Estimates for ideal, clean interfaces

ML-r²SCAN+rVV10 gives I41/a SrWO4(001) on Cmc21 Rb2Se3(010) a work of separation W_sep of 0.45 J m⁻².
ML-r²SCAN+rVV10 gives orthorhombic Ni₂Ge (001) on a hexagonal Ta₃AlC₂ (0001) substrate a work of separation W_sep of 4.86 J m⁻².
ML-r²SCAN+rVV10 predicts that hexagonal LaSeF (0001) on a monoclinic As₂Te₃ (001) substrate has a work of separation W_sep of 0.43 J m⁻².
ML-r²SCAN+rVV10 predicts that tetragonal InGaAs₂ (100) [zincblende (110)] on a tetragonal AlInP₂ (100) [zincblende (110)] substrate has a work of separation W_sep of 1.89 J m⁻².